Surrogate-model predictions

Crystal  Symmetry  System  Functional  Binding energy (positive if they attract) (Re_Hf(-2) + Co_i(0) → Re_Hf–Co_i(-2)) [eV]
HfO2  Pca21  first-neighbour pair formed by a single Co interstitial and a single Re atom replacing Hf  estimated HSE06  1.14